These calculated values have been blurred a little, so none is exact

- silicon, silver–hydrogen complex (Ag_Si–H_i): approximate HSE06 E_bind for n-type limit, E_F = E_c (energy released on pairing) 1.05 eV
- α-alumina (space group R-3c, #167), germanium–hydrogen complex (Ge_Al–H_i): approximate HSE06 E_bind for Ge_Al⁰ + H_i⁻ → (Ge_Al-H_i)⁻ (energy released on pairing) 1.53 eV
- zinc oxide, chlorine–chlorine complex (ClO–ClO): approximate HSE06 E_bind for neutral defects (energy released on pairing) -0.54 eV
- gallium nitride, manganese–vacancy complex (MnGa–VGa): approximate HSE06 E_bind for Mn_Ga⁺ + V_Ga⁺ → (Mn_Ga-V_Ga)²⁺ (energy released on pairing) 0.42 eV
- 3C-silicon carbide (space group F-43m, #216), silicon divacancy (VSi–VSi): approximate HSE06 (remark: v_Si–v_Si(0) can rearrange into a lower defect; v_Si–v_Si(-2) can rearrange into a lower defect) transition level ε(0/2−) measured from the VBM 2.27 eV
- m-hafnium oxide, carbon–zirconium complex (CO–ZrHf): approximate HSE06 transition level ε(3+/+) measured down from the CBM 2.94 eV
- Si3N4 (space group P63/m), Cr migration by the interstitial mechanism, β-phase, charge +1, unpaired electrons: 5: approximate r2SCAN migration barrier along [0 0 1] 0.02 eV
- HZO (space group Pc, #7), lanthanum–magnesium complex (LaZr–MgHf), ordered alloy: approximate HSE06 (remark: the host may rearrange around La_Zr–Mg_Hf(-1); the host may rearrange around Mg_Hf(0)) E_bind for La_Zr⁻ + Mg_Hf⁰ → (La_Zr-Mg_Hf)⁻ (energy released on pairing) 1.25 eV
- InGaZnO4 (space group P2/m), F on O's site next to interstitial H, an ordered alloy: approximate HSE06 E_bind for F_O⁺ + H_i⁺ → (F_O-H_i)²⁺ (energy released on pairing) 0.19 eV
- monoclinic zirconia, chlorine–niobium complex (ClO–NbZr): approximate HSE06 transition level ε(−/2−) measured from the VBM 5.01 eV
- zinc-blende boron nitride, As_i migration, +5 charge state: approximate r2SCAN (remark: In r2SCAN a form with the displaced host atom further from the guest, or the host further rearranged, lies up to 1.0 eV below the lowest compact form) migration energy (E_m) for three-dimensional transport 7.37 eV
- α-quartz SiO2 (space group P3221), B on Si's site next to interstitial Cu: approximate HSE06 E_bind for B_Si⁰ + Cu_i⁺ → (B_Si-Cu_i)⁺ (energy released on pairing) 2.36 eV
- gallium arsenide, gallium–oxygen complex (GaAs–OAs): approximate HSE06 E_bind for Ga_As²⁻ + O_As⁺ → (Ga_As-O_As)⁻ (energy released on pairing) 1.12 eV
- rhombohedral perovskite lanthanum aluminate, vacancy–hydrogen complex (V_Al–H_i): approximate HSE06 E_bind for V_Al³⁻ + H_i⁺ → (V_Al-H_i)²⁻ (energy released on pairing) 2.79 eV
- aluminum nitride, carbon–zirconium complex (CN–ZrAl): approximate HSE06 transition level ε(+/0) measured down from the CBM 4.65 eV
- rutile titanium dioxide, As_i migration, +5 charge state: approximate r2SCAN (remark: The test that the top is a first-order saddle didn't settle) migration barrier along [0 0 1] 0.68 eV
- 2H-tungsten diselenide, nitrogen–vacancy complex (NSe–VW): approximate HSE06 transition level ε(2−/3−) measured from the VBM 1.26 eV
- Ti (space group P63/mmc), N migration by the interstitial mechanism, hcp: approximate r2SCAN migration energy (E_m) for three-dimensional transport 2.43 eV
- magnesium oxide, lithium–lithium complex (LiMg–LiMg): approximate HSE06 E_bind for Li_Mg⁻ + Li_Mg⁻ → (Li_Mg-Li_Mg)²⁻ (energy released on pairing) -0.57 eV
- gallium phosphide, F_i migration, -1 charge state: approximate HSE06 migration energy (E_m) for three-dimensional transport 1.11 eV